Crystal, Space group, Case, Theory, Remark, Transition level above valence band (0/-1) [eV]
SrB2O4, Pbcn, Si on B's site, ML-hybrid DFT (HSE06), further charges may be stable, 4.74
monoclinic Ca2Sn2As3P, "C2, monoclinic", V(P), ML-DD-RSH-CAM, further charges may be stable, 0.90